Compound  Functional  Remark  Result
LaScO₃/SrHf₀.₂₅Ti₀.₇₅O₃ heterostructure (substrate: LaSc₀.₇₅In₀.₂₅O₃(001))  an ML model of a dielectric-dependent hybrid+SOC  this method failed a lab check  VBO (LaScO₃ relative to SrHf₀.₂₅Ti₀.₇₅O₃) -0.20 eV
Ba₀.₅Sr₀.₅Sn₀.₂₅Ge₀.₇₅O₃/Ba₀.₅Pb₀.₅Sn₀.₂₅Ti₀.₇₅O₃ heterostructure (substrate: La₀.₅Y₀.₅ScO₃(001))  an ML model of a dielectric-dependent hybrid+SOC  this method failed a lab check  VBO (Ba₀.₅Sr₀.₅Sn₀.₂₅Ge₀.₇₅O₃ relative to Ba₀.₅Pb₀.₅Sn₀.₂₅Ti₀.₇₅O₃) -0.47 eV
β-Al₁.₅In₀.₂₅Ga₀.₂₅O₃/β-AlIn₀.₂₅Ga₀.₇₅O₃ heterostructure (substrate: β-Al₁.₂₅Ga₀.₇₅O₃(2̄01))  an ML model of a dielectric-dependent hybrid+SOC  this method failed a lab check  VBO (β-Al₁.₅In₀.₂₅Ga₀.₂₅O₃ relative to β-AlIn₀.₂₅Ga₀.₇₅O₃) -0.13 eV
LaGaO3/NaNb0.75Sb0.25O3 on BaTiO3(001)  an ML model of a dielectric-dependent hybrid+SOC  this method failed a lab check  VBO (LaGaO₃ relative to NaNb₀.₇₅Sb₀.₂₅O₃) 0.04 eV
β-AlIn₀.₅Ga₀.₅O₃/β-(Al₀.₂₅Ga₀.₇₅)₂O₃ heterostructure (substrate: β-Al₀.₇₅Ga₁.₂₅O₃(2̄01))  an ML model of a dielectric-dependent hybrid+SOC  this method failed a lab check  VBO (β-AlIn₀.₅Ga₀.₅O₃ relative to β-Al₀.₅Ga₁.₅O₃) 0.34 eV
PbSnO₃/Ba₀.₅Sr₀.₅TiO₃ heterostructure (substrate: PbHfO₃(001))  an ML model of a dielectric-dependent hybrid+SOC  this method failed a lab check  VBO (PbSnO₃ relative to Ba₀.₅Sr₀.₅TiO₃) 0.16 eV
PbZr0.75Sn0.25O3/KNbO3 on KNb0.5Sb0.5O3(001)  an ML model of a dielectric-dependent hybrid+SOC  this method failed a lab check  VBO (PbZr₀.₇₅Sn₀.₂₅O₃ relative to KNbO₃) 0.73 eV
β-AlGaO₃/β-Al₀.₅In₀.₅GaO₃ heterostructure (substrate: β-In₀.₂₅Ga₁.₇₅O₃(010))  an ML model of a dielectric-dependent hybrid+SOC  this method failed a lab check  VBO (β-AlGaO₃ relative to β-Al₀.₅In₀.₅GaO₃) -0.17 eV
NaTaO₃/BaSnO₃ heterostructure (substrate: PbZr₀.₂₅Sn₀.₇₅O₃(001))  an ML model of a dielectric-dependent hybrid+SOC  this method failed a lab check  VBO (NaTaO₃ relative to BaSnO₃) 0.47 eV
β-AlIn₀.₂₅Ga₀.₇₅O₃/β-(In₀.₁₂₅Ga₀.₈₇₅)₂O₃ heterostructure (substrate: β-Al₀.₅In₀.₂₅Ga₁.₂₅O₃(010))  an ML model of a dielectric-dependent hybrid+SOC  this method failed a lab check  VBO (β-AlIn₀.₂₅Ga₀.₇₅O₃ relative to β-In₀.₂₅Ga₁.₇₅O₃) -0.05 eV
β-Al₀.₅In₀.₅GaO₃/β-(In₀.₂₅Ga₀.₇₅)₂O₃ heterostructure (substrate: β-Al₀.₇₅In₀.₅Ga₀.₇₅O₃(001))  an ML model of a dielectric-dependent hybrid+SOC  this method failed a lab check  VBO (β-Al₀.₅In₀.₅GaO₃ relative to β-In₀.₅Ga₁.₅O₃) 0.11 eV
β-In₂O₃/β-(Al₀.₁₂₅Ga₀.₈₇₅)₂O₃ heterostructure (substrate: β-Ga₂O₃(001))  an ML model of a dielectric-dependent hybrid+SOC  this method failed a lab check  VBO (β-In₂O₃ relative to β-Al₀.₂₅Ga₁.₇₅O₃) 0.39 eV